Estimates for ideal, clean interfaces

At the ML-r2SCAN+rVV10 level, tetragonal Nb5Ge3 (110)/tetragonal Ta2Ni (211) shows an ideal work of separation (W_sep) of 4.51 J m-2.
According to ML-r2SCAN+rVV10, trigonal Ti3O (10-10)/tetragonal Hf2Ge (112) has an ideal work of separation (W_sep) of 3.8 J m-2.
At the ML-r2SCAN+rVV10 level, α-Pt2Si (112)/hexagonal MoS2 (0001) (remark: this method failed a lab check: work of separation) shows an ideal work of separation (W_sep) of 0.69 J m-2.
According to ML-r2SCAN+rVV10, orthorhombic NiSi (001)/rhombohedral Ba2BiSbO6 (11-20) (remark: this method failed a lab check: work of separation) has an ideal work of separation (W_sep) of 2.25 J m-2.
At the ML-r2SCAN+rVV10 level, Cmcm TiSi2(010) on Pnma Co2Si(101) shows an ideal work of separation (W_sep) of 4.55 J m-2.
According to ML-r2SCAN+rVV10, Fm-3m Pt(100) on P2/c GdTaO4(001) (remark: this method failed a lab check: work of separation) has an ideal work of separation (W_sep) of 1.29 J m-2.
According to ML-r2SCAN+rVV10, hexagonal Nb5N6 (10-10)/tetragonal TmOI (001) (remark: this method failed a lab check: work of separation) has an ideal work of separation (W_sep) of 0.91 J m-2.
According to ML-r2SCAN+rVV10, rock-salt TbAs (100)/orthorhombic PdP2O6 (010) (remark: this method failed a lab check: work of separation) has an ideal work of separation (W_sep) of 1.01 J m-2.